Learned estimates of DFT results for known or invented materials (not simulated directly)

When amorphous tin gallium indium zirconium oxide (Sn0.55Ga0.2In0.18Zr0.07O1.81) is calculated with ML-DFT (r2SCAN) (remark: a learned potential made the glass), the zero-frequency dielectric constant is 14.9. When amorphous aluminum lanthanum tantalum oxide (Al0.58La0.36Ta0.06O1.56) is calculated with ML-DFT (r2SCAN) (remark: a learned potential made the glass), the zero-frequency dielectric constant is 15.3. When a-Si-N-H-O (26 at.% N, 17 at.% H and 7 at.% O, balance Si, ρ = 1.943 g/cm³) is calculated with ML-DFT (r2SCAN) (remark: a learned potential made the glass), the zero-frequency dielectric constant is 7.7. When amorphous hafnium silicon tantalum oxide (Hf0.41Si0.31Ta0.28O2.14) is calculated with ML-DFT (r2SCAN) (remark: a learned potential made the glass), the zero-frequency dielectric constant is 11.8.